# Properties predicted by machine learning for possibly hypothetical materials (not simulated directly)

Crystal, Space group, Case, Theory, Result
monoclinic Cs2ThS3, C2/m, -, ML-r2SCAN+rVV10, valence-band separation Ev1 − Ev2 0.00 eV
rhombohedral SrSc2SnO6, R3, T = 300 K, ML-r2SCAN+rVV10, percentage of lattice thermal conductivity from wave-like tunnelling 5
triclinic YAl6FeCoRh, P1, -, ML-DFT-r2SCAN, cohesion energy calculated with SO coupling 4.5 eV/atom
CrVCZn, P-3m1, -, ML-DFT-r2SCAN, imaginary part of the dielectric constant due to interband transitions at 1 eV 39
FrUF6, R-3, -, ML-r2SCAN+U, mean-field ordering temperature 1.1 K
monoclinic CeLiSe2, P2_1/c, -, ML-DFT-r2SCAN, hole DOS mass mdh 17 m_e
tetragonal Be2TeS, P-4m2, -, ML-DFT-r2SCAN, maximum k_t² 0.9 %
orthorhombic Sc2HfSnGe2Pd3, Amm2, -, ML-DFT-r2SCAN, spectral width of the hyperbolic regime 0.00 eV